Estimates for ideal, clean interfaces

According to ML-r2SCAN+rVV10, Fd-3m LuIr2(110) on R-3 MgPdF6(01-12) (remark: this method failed a lab check: work of separation) has a work of separation of 5.5 J/m².